# Output of a DFT surrogate for known or invented materials

## Ba1 La1 Li1 Te3 [Pnma]
ML-r²SCAN+rVV10 results
estimated band gap volume deformation potential: 2.16 eV

## Ca7 Mg1 O38 Pb2 Ti1 Zr13 [I-42m]
ML-r²SCAN results
estimated band gap volume deformation potential: 3.68 eV

## SnH5C2PO3 [Cc]
ML-r²SCAN+rVV10 results
estimated band gap volume deformation potential: 1.29 eV

## Cu2 O8 Ti3 [R3m]
ML-r²SCAN results
estimated band gap volume deformation potential: 1.18 eV

## YF3 (yttrium trifluoride) [P6_3/mmc]
ML-r²SCAN results
estimated band gap volume deformation potential: -4.96 eV

## Cr1 F1 S1 [R3m]
ML-r²SCAN+rVV10 results
estimated band gap volume deformation potential: 0.57 eV

## Cr3 Mo1 S2 Sb2 Se7 Te2 [P3m1]
ML-r²SCAN+rVV10 results
estimated band gap volume deformation potential: 0.93 eV

## Sr2MgTe3 [P-3m1]
ML-r²SCAN+rVV10 results
estimated band gap volume deformation potential: 2.49 eV

## Cu3 O9 S2 [P-1]
ML-r²SCAN results
estimated band gap volume deformation potential: 0.98 eV

## ScPS3 [Pnma]
ML-r²SCAN+rVV10 results
estimated band gap volume deformation potential: 0.25 eV

## Ag1 O8 V3 [C2/m]
ML-r²SCAN results
estimated band gap volume deformation potential: 3.33 eV

## Br6 Ge14 H28 Mn1 O4 S2 [P-1]
ML-r²SCAN+rVV10 results
estimated band gap volume deformation potential: 1.70 eV